{"formula": "YPtSb (110) on a Bi2O2Te (101) substrate", "xc": "ML-r²SCAN+rVV10 with HSE06 band edges", "VBM of the film relative to the substrate [eV]": 1.05}
{"formula": "TiMn2Pt3", "sg": "#65", "case": "(0 1 0) surface plane", "xc": "ML-r2SCAN", "work function Φ [eV]": 4.42}
{"formula": "ScCu2Ni5PdPt3", "sg": "#156", "xc": "ML-r2SCAN", "predicted E_g [eV]": 0.00}
{"formula": "Os (0001)–MgF2 (100) interface", "xc": "ML-r²SCAN+rVV10 with HSE06 band edges", "barrier height Φ_Bn [eV]": 3.25}
{"formula": "La6Ge4Pd11Pt2", "sg": "#164", "xc": "ML-r2SCAN", "plasma energy [eV]": 2.74}
{"formula": "Zr (10-10) on top of t-ZrO2 (101)", "xc": "ML-r²SCAN+rVV10", "remark": "this method failed a lab check", "interface separation energy [J/m^2]": 2.34}
{"formula": "CuMnO2", "sg": "#58", "xc": "ML-r²SCAN+U", "modulus of rigidity (G) [GPa]": 43.0}
{"formula": "CaZn4O5", "sg": "I-4m2", "case": "(1110) surface, from the bulk band edges", "xc": "ML-r2SCAN", "ionization potential [eV]": 5.24}
{"formula": "Dy5Bi4Te", "sg": "#87", "case": "(1 3 0) surface plane", "xc": "an ML model of the study of adsorption in HSE06 (starting from r²SCAN+rVV10's structures)", "C adsorption energy (HSE06) [eV]": 3.81}
{"formula": "amorphous SiO2/HfO2 with an oxide layer of 50% V and 50% Sn", "xc": "ML-r2SCAN", "remark": "a learned potential made the glass; this method failed a lab check; the HfO2 is largely crystalline", "Vth change [V]": -0.136}
{"formula": "non-crystalline SiAsTeS (atomic ratio Si:As:Te:S = 3:17:15:65)", "xc": "ML-r²SCAN+D3", "remark": "a learned potential made the glass", "energy of formation (E_form) [eV atom⁻¹]": -0.03}
{"formula": "non-crystalline GeAsSb (atomic ratio Ge:As:Sb = 61:29:10)", "xc": "ML-r²SCAN+D3", "remark": "a learned potential made the glass", "energy of formation (E_form) [eV atom⁻¹]": -0.05}
{"formula": "CsSrDySe3", "sg": "#167", "case": "(01-12) surface plane", "xc": "ML-r²SCAN+D4", "surface energy per unit area [J/m^2]": 0.47}
{"formula": "α-Fe6Ga5", "xc": "ML-r2SCAN", "heat of formation [eV atom⁻¹]": -0.10}
{"formula": "InAs/In0.25Al0.75P heterojunction, pseudomorphic on In0.375Al0.625As(001)", "xc": "ML-HSE06 + SOC", "remark": "this method failed a lab check", "CBM of the second layer relative to the first layer [eV]": 0.63}
{"formula": "Ir2Pd4Ga", "sg": "#123", "xc": "ML-r2SCAN", "heat of formation [eV atom⁻¹]": -0.13}
{"formula": "SrAl2Ge2O8", "sg": "P-31m", "xc": "ML-HSE06", "predicted E_g [eV]": 5.75}
{"formula": "Pd (111)–TiAl-terminated Ti3AlC (001) interface", "xc": "ML-r²SCAN+rVV10", "remark": "this method failed a lab check", "work of interfacial separation per unit area [J/m^2]": 4.61}
{"formula": "CoPt (100)/Bi2OS2 (001) stack", "xc": "ML-r²SCAN+rVV10 with HSE06 band edges", "remark": "this method failed a lab check", "barrier height Φ_Bn [eV]": -0.31}
{"formula": "KMg2ScO4", "sg": "#10", "xc": "ML-r2SCAN", "modulus of rigidity (G) [GPa]": 86}
{"formula": "SrLaSn4N7", "sg": "P63mc", "xc": "ML-r2SCAN", "r2SCAN-calculated ε_inf": 6.76}
{"formula": "La2Br5 (2L)", "xc": "ML-r²SCAN+rVV10", "remark": "this method failed a lab check", "separation work [J/m^2]": 0.232}
{"formula": "ScCr2Pd3O12", "sg": "#59", "xc": "ML-HSE06", "predicted E_g [eV]": 0.46}
{"formula": "ZrSi2 (zirconium disilicide)", "sg": "#4", "case": "zirconium–silicon anti-site defect pair, charge: 0", "xc": "ML-r2SCAN", "formation energy of a close antisite pair [eV]": 3.64}
{"formula": "Mn8P5Rh4", "sg": "#191", "xc": "ML-r2SCAN", "heat of formation [eV atom⁻¹]": -0.61}
{"formula": "TaNbNiPd", "sg": "P4mm", "xc": "ML-r2SCAN", "predicted E_g [eV]": 0.00}
{"formula": "InAs0.5P0.5/In0.3125Ga0.6875As0.1875Sb0.8125 heterojunction, pseudomorphic on GaAs(001)", "xc": "ML-HSE06 + SOC", "remark": "this method failed a lab check", "VBM of the first layer relative to the second layer [eV]": -1.02}
{"formula": "Mg2NiNb2O8", "sg": "#15", "xc": "ML-r²SCAN+U and HSE06", "static k value": 15.2}
{"formula": "Cr (110)–NiSi2 (111) interface", "xc": "ML-r²SCAN+rVV10", "remark": "this method failed a lab check", "work of interfacial separation per unit area [J/m^2]": 3.51}
{"formula": "Ga2SiSe", "sg": "#122", "xc": "ML-r2SCAN", "average linear thermal expansion coefficient at 300 K [ppm/°C]": 8.0}
{"formula": "In0.5625Al0.4375As0.3125Sb0.6875/MgSe0.75Te0.25 on InP(001)", "xc": "ML-HSE06 + SOC", "remark": "this method failed a lab check", "CBM of the second layer relative to the first layer [eV]": 0.22}
{"formula": "Zn3W3C4O11F18", "sg": "#9", "xc": "ML-HSE06", "static k value": 5.38}